Crystal, Space group, System, Method, Remark, Result
Cd in Ti at 650 K, -, -, ML-r2SCAN, -, Gibbs energy of GB segregation -0.3 eV
"a-Al2O3 with a NbRu metal gate, interfacial oxygen 4.5 nm⁻²", -, -, ML-r2SCAN, a learned potential made the glass, work of separation W_sep without relaxation 2.5 J/m²
Ca2O7Ta2, No. 12, C_O center, ML-HSE06, further charges may be stable, (0/-) CTL above the VBM 3.4 eV
CuGa5Se8, No. 5, -, ML-DD-RSH-CAM with spin-orbit coupling, -, predicted energy gap 1.9 eV
Cu3Ta, No. 225, (100) face, ML-RPBE, -, CO adsorption energy (RPBE) -1.8 eV
CuLaS3Sr, No. 62, "(101) face, from the bulk band edges", ML-HSE06, -, VBM depth below vacuum 6.1 eV
Ca2O6RuSn, No. 12, (201) face, "ML-BEEF-vdW, on RPBE's structures", -, H adsorption energy (BEEF-vdW) -0.8 eV
"GaSb/Hg0.25Zn0.75S0.0625Se0.0625Te0.875 heterostructure, (001) orientation, at the in-plane lattice constant of GaSb", -, -, ML-HSE06 + SOC, this method failed a lab check, conduction band offset ΔEc (positive if lower in GaSb) 0.0 eV
"In0.0625Ga0.9375P/In0.125Al0.8125Ga0.0625As heterostructure, (001) orientation, at the in-plane lattice constant of In0.375Ga0.625As", -, -, ML-HSE06 + SOC, this method failed a lab check, conduction band offset ΔEc (positive if lower in In0.0625Ga0.9375P) 0.3 eV
amorphous SiO2–HfO2 dielectric stack incorporating a layer of Dy–Ge–O with cation fractions of 75% Dy and 25% Ge, -, -, ML-r2SCAN, a learned potential made the glass; this method failed a lab check; the HfO2 is largely crystalline, ΔVth -0.31 V
O3SeZn4, No. 215, "zinc vacancy migration, ion charge: 2, path: the easiest", ML-r2SCAN on a learned potential's paths, -, activation energy for migration 0.8 eV
CaO6Ta2, No. 136, -, ML-r2SCAN, -, static k value 40